Estimates, from a fitted model

Moreover, Mg4O12Pd3Th has an ML-estimated average atomic volume of 10.43 Å^3.